Output of a DFT surrogate.

- ScMo2N3 in P3m1: ML-r2SCAN predicted band gap 0.0 eV
- ScUAs₂ in R3̄m, rhombohedral: ML-r2SCAN predicted band gap 0.0 eV
- CdGe₂O₂Br₂ in C2/m, monoclinic: ML-r²SCAN+rVV10 predicted band gap 2.3 eV
- ordered HgTe₀.₂₅S₀.₇₅ in Pmn2₁, orthorhombic: ML-r2SCAN predicted band gap 0.0 eV
- KGe₂Cl₅ in I4/mcm, tetragonal: ML-r²SCAN+rVV10 predicted band gap 3.2 eV
- Tl2HfO3 in Cmc21: ML-r2SCAN predicted band gap 2.5 eV
- ScPd₂In₃ in Pmc2₁, orthorhombic: ML-r2SCAN predicted band gap 0.0 eV
- ScTiZn₃Ga₃As₂ in Pmc2₁, orthorhombic: ML-r2SCAN predicted band gap 0.0 eV
- TaCrGaFe₅B₂ in Cm, monoclinic: ML-r2SCAN predicted band gap 0.0 eV
- VW₂ in Fmmm, orthorhombic: ML-r2SCAN predicted band gap 0.0 eV
- La3Au2 in P4/mbm: ML-r2SCAN predicted band gap 0.0 eV
- Ba₃Ti₂SiO₆ in R3̄, rhombohedral: ML-r²SCAN+U predicted band gap 0.2 eV
- Ba₂YUS₆ in P2₁/c, monoclinic: ML-r²SCAN+rVV10 predicted band gap 1.5 eV
- Ca₂VO₄ in Pbam, orthorhombic: ML-r²SCAN+U predicted band gap 1.4 eV
- Sm2AlS in Cmcm: ML-r2SCAN (remark: 4f levels left out) predicted band gap 0.0 eV
- YbY3Ta8Nb4N24 in Cmmm: ML-r2SCAN predicted band gap 0.1 eV
- MgZrTe₃ in Pc, monoclinic: ML-r²SCAN+rVV10 predicted band gap 0.1 eV
- Ba₁₆Mo₇HgU₈O₄₈ in I4/mmm, tetragonal: ML-r2SCAN predicted band gap 0.1 eV
- Li₆PS₅I in P6₃, hexagonal: ML-r2SCAN predicted band gap 3.0 eV
- GaCrO₃ in Pnma, orthorhombic: ML-r²SCAN+U+rVV10 predicted band gap 2.9 eV
- Ti₃V₂N₃ in I4/mmm, tetragonal: ML-r2SCAN predicted band gap 0.0 eV
- Rb₃Ta₅O₁₄ in P6̄2m, hexagonal: ML-r2SCAN predicted band gap 3.3 eV
- Mg₆Zn(SH)S₆Br in Cm, monoclinic: ML-r²SCAN+rVV10 predicted band gap 3.5 eV
- BaLaMgRuO₆ in I4̄, tetragonal: ML-r²SCAN+rVV10 predicted band gap 1.2 eV